Estimated by a model fitted to DFT

According to estimated r²SCAN+rVV10, Pt(001) in contact with wurtzite-structured AlN(112̄0) (remark: this method failed its lab check) has a work of separation of 2.8 J/m².

At the estimated r²SCAN+rVV10 level, P63/mmc Ti2InN(0001) on R-3c TeO3(01-12) (remark: this method failed a lab check: work of separation) shows a work of separation of 10.6 J/m².

According to estimated r²SCAN+rVV10, the Ba₂ZnAs₂(010) [Ibam]/CrSi₂(101̄0) [P6₂22] interface has a work of separation of 1.3 J/m².

At the estimated r²SCAN+rVV10 level, P-6m2 WC(10-10) on Fd-3m LaNi2(100) shows a work of separation of 3.9 J/m².

At the estimated r²SCAN+rVV10 level, the TiTe₂(0001) [P3̄m1]/ScRh₃(100) [Pm3̄m] interface shows a work of separation of 1.9 J/m².

According to estimated r²SCAN+rVV10, the PtSn(101̄0) [P6₃/mmc]/WB₂(0001) [P6₃/mmc] interface has a work of separation of 3.2 J/m².

At the estimated r²SCAN+rVV10 level, the HfMo₂(110) [Fd3̄m]/Cu₃Al(100) [Pmmn] interface shows a work of separation of 3.8 J/m².

According to estimated r²SCAN+rVV10, Li(110) in contact with pseudobrookite-structured Ta₃N₅(110) (remark: this method failed its lab check) has a work of separation of 1.7 J/m².

According to estimated r²SCAN+rVV10, the TiH₂(101) [I4/mmm]/ZnGa₂Se₄(001) [I4̄] interface (remark: this method failed a lab check: work of separation) has a work of separation of 1.1 J/m².

According to estimated r²SCAN+rVV10, the NbIr₃(100) [Pm3̄m]/FePd(101) [P4/mmm] interface has a work of separation of 4.5 J/m².

According to estimated r²SCAN+rVV10, P-6m2 MoP(0001) on Pm-3m Ca3SnO(110) (remark: this method failed a lab check: work of separation) has a work of separation of 1.7 J/m².

According to estimated r²SCAN+rVV10, the LaTaO₄(001) [P2₁/c]/LiBr(110) [Fm3̄m] interface has a work of separation of 0.9 J/m².

According to estimated r²SCAN+rVV10, the TaP(001) [I4₁md]/LaCuO₂(112̄0) [R3̄m] interface (remark: this method failed a lab check: work of separation) has a work of separation of 2.5 J/m².

According to estimated r²SCAN+rVV10, Bi(0001) on BeAl2O4(100) (olivine structure) (remark: this method failed a lab check: a work of adhesion's change between two substrates) has a work of separation of 0.6 J/m².

At the estimated r²SCAN+rVV10 level, P42/n Zr3Si(110) on Cmce CoGe2(201) shows a work of separation of 4 J/m².

According to estimated r²SCAN+rVV10, the MgPd(111) [Pm3̄m]/NbB₂(0001) [P6/mmm] interface has a work of separation of 3.5 J/m².

At the estimated r²SCAN+rVV10 level, P63/mmc ScAl3C3(0001) on R-3m RbLuS2(0001) shows a work of separation of 0.2 J/m².

According to estimated r²SCAN+rVV10, the ZnSe₂(100) [Pa3̄]/SrHCl(001) [P4/nmm] interface has a work of separation of 0.2 J/m².

According to estimated r²SCAN+rVV10, the Rb₂P₃(111) [Fmmm]/Ba₂ZrO₄(001) [I4/mmm] interface has a work of separation of 0.4 J/m².

At the estimated r²SCAN+rVV10 level, Pnma Ru4Si3(001) on P63/mmc CuS(0001) shows a work of separation of 2.2 J/m².

According to estimated r²SCAN+rVV10, the LuMg(111) [Pm3̄m]/TmNiSb(110) [F4̄3m] interface (remark: this method failed a lab check: work of separation) has a work of separation of 2.3 J/m².

According to estimated r²SCAN+rVV10, the TbAs(100) [Fm3̄m]/Nb(111) [Im3̄m] interface has a work of separation of 2.4 J/m².

According to estimated r²SCAN+rVV10, Pd(111) in contact with C40-structured TaSi₂(101̄1) (remark: this method has passed no lab check, and failed one on pairs that react) has a work of separation of 4.3 J/m².

According to estimated r²SCAN+rVV10, the Sc₃InN(100) [Pm3̄m]/InP(110) [F4̄3m] interface (remark: this method failed a lab check: work of separation) has a work of separation of 1.9 J/m².

According to estimated r²SCAN+rVV10, the LaInO₃(100) [Pnma]/GaAs(110) [F4̄3m] interface has a work of separation of 1.3 J/m².

At the estimated r²SCAN+rVV10 level, R-3m HgIn(10-14) on Pmmn RuB2(100) shows a work of separation of 1.8 J/m².

At the estimated r²SCAN+rVV10 level, Pm-3m HoHg(110) on P42/mnm TiO2(110) (remark: this method failed a lab check: work of separation) shows a work of separation of 2.3 J/m².

At the estimated r²SCAN+rVV10 level, the MoO₃(100) [Pnma]/NbFeSb(100) [F4̄3m] interface shows a work of separation of 2.1 J/m².

According to estimated r²SCAN+rVV10, the Ba₂ZnSb₂(110) [Ibam]/PrNbO₄(221̄) [C2/c] interface has a work of separation of 0.7 J/m².

At the estimated r²SCAN+rVV10 level, the Ti(101̄1) [P6₃/mmc]/Sr₃Ti₂O₇(001) [I4/mmm] interface (remark: this method failed a lab check: work of separation) shows a work of separation of 2.1 J/m².

At the estimated r²SCAN+rVV10 level, the ZrSi(001) [Cmcm]/SiS₂(100) [Ibam] interface (remark: this method failed a lab check: work of separation) shows a work of separation of 0.9 J/m².

According to estimated r²SCAN+rVV10, the Ti₂GaN(0001) [P6₃/mmc]/Mg₂GeO₄(111) [Fd3̄m] interface (remark: this method failed a lab check: work of separation) has a work of separation of 4.7 J/m².